Values estimated by a neural network for materials that may not exist.

Calculations on Li9ThSiB6 (space group Pca21) with ML-r2SCAN, quasi-harmonic to first order yield an α_V/3 at room temperature (r2SCAN) of 21.4 ppm/°C.
Calculations on Ba4Mg (space group C2/m) with ML-DFT (r2SCAN) yield a direction-averaged coefficient of linear thermal expansion (CLTE) at room temperature of 21.3 ppm/°C.
Calculations on Y6Ho9Au2S13 (space group C2/m) with ML-r2SCAN, quasi-harmonic to first order yield an α_V/3 at room temperature (r2SCAN) of 10.7 ppm/°C.
Calculations on Na2GeO3 (space group Cc) with ML-r2SCAN, quasi-harmonic to first order yield an α_V/3 at room temperature (r2SCAN) of 17.2 ppm/°C.
With ML-DFT (r2SCAN), we obtain for Li2RhO3 (space group C2/m) a direction-averaged coefficient of linear thermal expansion (CLTE) at room temperature of 17.4 ppm/°C.
With ML-r2SCAN, quasi-harmonic to first order, we obtain for Y5Ga2O12 (space group C2/m) an α_V/3 at room temperature (r2SCAN) of 7.9 ppm/°C.
Calculations on HfRh5B2 (space group Immm) with ML-r2SCAN, quasi-harmonic to first order yield an α_V/3 at room temperature (r2SCAN) of 7.9 ppm/°C.
Calculations on ZnY2 (space group P-3m1) with ML-r2SCAN, quasi-harmonic to first order yield an α_V/3 at room temperature (r2SCAN) of 12.2 ppm/°C.
Calculations on Nb8Ge (space group Fmmm) with ML-DFT (r2SCAN) yield a direction-averaged coefficient of linear thermal expansion (CLTE) at room temperature of 7.6 ppm/°C.
With ML-DFT (r2SCAN), we obtain for YNiAu2 (space group Cmcm) a direction-averaged coefficient of linear thermal expansion (CLTE) at room temperature of 14.2 ppm/°C.
With ML-r2SCAN, quasi-harmonic to first order, we obtain for C13H10N2O8 (space group P-1) an α_V/3 at room temperature (r2SCAN) of 20.5 ppm/°C.
Calculations on Cu6In (space group P3m1) with ML-DFT (r2SCAN) yield a direction-averaged coefficient of linear thermal expansion (CLTE) at room temperature of 18.4 ppm/°C.